Surrogate-model predictions

{"compound": "rutile TiO2", "space_group": "P42/mnm", "system": "P on Ti's site next to interstitial Co", "method": "ML-estimated HSE", "remark": "shallow levels aren't counted", "(+4/+3) charge transition level above the VBM [eV]": 1.04}
{"compound": "4H-carborundum", "space_group": "P6₃mc, no. 186", "system": "silver–sulfur defect pair (Ag_C–S_C)", "method": "ML-predicted HSE", "remark": "shallow levels aren't counted", "(+2/+1) charge transition level above the VBM [eV]": 0.69}
{"compound": "2H-moly disulfide", "space_group": "P6₃/mmc, no. 194", "system": "tin–hydrogen defect pair (Sn_Mo–Hᵢ)", "method": "ML-HSE", "remark": "shallow levels aren't counted", "(0/-1) charge transition level above the VBM [eV]": 0.06}
{"compound": "β-Ga2O3", "space_group": "C2/m", "system": "Ge on Ga's site next to W on Ga's site", "method": "surrogate HSE", "remark": "shallow levels aren't counted", "(+4/+3) charge transition level above the VBM [eV]": 1.49}
{"compound": "monoclinic HfO2", "space_group": "P21/c", "system": "F on O's site next to interstitial Co", "method": "surrogate HSE", "remark": "shallow levels aren't counted", "(0/-2) charge transition level above the VBM [eV]": 5.44}
{"compound": "alpha-quartz SiO2", "space_group": "P3221", "system": "Te on O's site next to interstitial H", "method": "ML-estimated HSE", "remark": "shallow levels aren't counted", "(+3/+2) charge transition level above the VBM [eV]": 0.25}
{"compound": "theta-aluminum(III) oxide", "space_group": "C2/m, no. 12", "system": "sodium–nickel defect pair (Na_Al–Niᵢ)", "method": "estimated HSE", "remark": "shallow levels aren't counted", "(+2/+1) charge transition level above the VBM [eV]": 0.98}
{"compound": "hexagonal lanthanum sesquioxide", "system": "germanium–copper defect pair (Ge_La–Cuᵢ)", "method": "ML-predicted HSE", "remark": "shallow levels aren't counted", "(+4/+3) charge transition level above the VBM [eV]": 0.5}
{"compound": "monoclinic zirconium(IV) oxide", "system": "rhenium–silicon defect pair (Re_Zr–Si_O)", "method": "surrogate HSE", "remark": "shallow levels aren't counted", "(-1/-2) charge transition level above the VBM [eV]": 4.34}
{"compound": "alpha-calcium difluoride", "system": "gallium–silicon defect pair (Ga_F–Si_Ca)", "method": "estimated HSE", "remark": "shallow levels aren't counted", "(+4/+2) charge transition level above the VBM [eV]": 3.86}
{"compound": "aluminium nitride", "system": "chlorine–vacancy defect pair (Cl_N–v_N)", "method": "ML-HSE", "remark": "shallow levels aren't counted", "(+1/0) charge transition level above the VBM [eV]": 4.28}
{"compound": "germanium", "system": "carbon–tellurium defect pair (C_Ge–Te_Ge)", "method": "estimated HSE", "remark": "shallow levels aren't counted", "(+1/0) charge transition level above the VBM [eV]": 0.5}
{"compound": "carbon", "space_group": "Fd3̄m, no. 227", "system": "scandium–oxygen defect pair (Sc_C–Oᵢ)", "method": "ML-estimated HSE", "remark": "shallow levels aren't counted", "(-1/-3) charge transition level above the VBM [eV]": 4.84}
{"compound": "gallium monoarsenide", "system": "titanium–arsenic defect pair (Ti_Ga–Asᵢ)", "method": "ML-estimated HSE", "remark": "shallow levels aren't counted", "(0/-1) charge transition level above the VBM [eV]": 1.16}
{"compound": "beta-trisilicon tetranitride", "system": "tin–titanium defect pair (Sn_Si–Ti_Si)", "method": "estimated HSE", "remark": "shallow levels aren't counted", "(0/-1) charge transition level above the VBM [eV]": 3.57}
{"compound": "aluminium arsenide", "system": "germanium–vacancy defect pair (Ge_Al–v_As)", "method": "estimated HSE", "remark": "shallow levels aren't counted", "(0/-1) charge transition level above the VBM [eV]": 1.73}
{"compound": "ordered Hf₀.₅Zr₀.₅O₂", "space_group": "Pc, no. 7", "system": "gallium–indium defect pair (Ga_Hf–In_Zr), an ordered alloy", "method": "ML-estimated HSE", "remark": "shallow levels aren't counted", "(0/-2) charge transition level above the VBM [eV]": 1.17}
{"compound": "zinc-blende Si₀.₅Ge₀.₅", "system": "selenium–tungsten defect pair (Se_Si–W_Si), an ordered alloy", "method": "estimated HSE", "remark": "shallow levels aren't counted", "(+1/0) charge transition level above the VBM [eV]": 0.74}
{"compound": "elemental silicon", "system": "arsenic–manganese defect pair (As_Si–Mnᵢ)", "method": "ML-HSE", "remark": "shallow levels aren't counted", "(+2/+1) charge transition level above the VBM [eV]": 0.58}
{"compound": "zinc-blende CdTe", "space_group": "F-43m", "system": "Mn on Cd's site next to Ti on Cd's site", "method": "ML-HSE", "remark": "shallow levels aren't counted", "(+1/0) charge transition level above the VBM [eV]": 1.01}
{"compound": "tetragonal strontium titanium trioxide", "system": "copper–vacancy defect pair (Cu_Ti–v_Sr)", "method": "surrogate HSE", "remark": "shallow levels aren't counted", "(0/-1) charge transition level above the VBM [eV]": 0.67}
{"compound": "gallium mononitride", "system": "strontium–carbon defect pair (Sr_Ga–Cᵢ)", "method": "ML-predicted HSE", "remark": "shallow levels aren't counted", "(0/-1) charge transition level above the VBM [eV]": 2.43}
{"compound": "cubic scandium sesquioxide", "space_group": "Ia3̄, no. 206", "system": "lanthanum–lithium defect pair (La_Sc–Liᵢ)", "method": "ML-predicted HSE", "remark": "shallow levels aren't counted", "(+2/+1) charge transition level above the VBM [eV]": 0.28}
{"compound": "zinc monoxide", "system": "silicon–tantalum defect pair (Si_O–Ta_Zn)", "method": "ML-predicted HSE", "remark": "shallow levels aren't counted", "(+2/+1) charge transition level above the VBM [eV]": 2.08}